Predictions of a model fitted to DFT for known or invented materials:

ML-r²SCAN gives ThNi2Ge2 [I4/mmm] a plasmonic quality factor −ε1/ε2 at 633 nm of 0.00.
ML-r²SCAN predicts that RhMgSc [Cmcm] has a plasmonic quality factor −ε1/ε2 at 633 nm of 0.28.
ML-r²SCAN predicts that Ca2Ag3Zn4Al [P-4m2] has a plasmonic quality factor −ε1/ε2 at 633 nm of 1.97.
ML-r²SCAN predicts that Be4Pt2MgSr [Amm2] has a plasmonic quality factor −ε1/ε2 at 633 nm of 0.84.